Estimates for ideal, clean interfaces

Q: What does ML-predicted r2SCAN+rVV10 give for a Mo3Ge(100)/Zr9S2(001) junction?
A: The W_sep is 4.47 J/m2.

Task: estimate the ML-predicted r2SCAN+rVV10 result for Im-3m Nb(111) on P63/mmc Pt2Si3(0001).
Answer: W_sep 4.4 J/m2

Task: estimate the ML-predicted r2SCAN+rVV10 result for a lanthanum vanadate (001)/ruthenium diantimonide (010) junction.
Answer: W_sep 0.45 J/m2

Q: What does ML-predicted r2SCAN+rVV10 give for a titanium digermanide (001)/Ti2AlN(0001) junction?
A: The W_sep is 4.81 J/m2.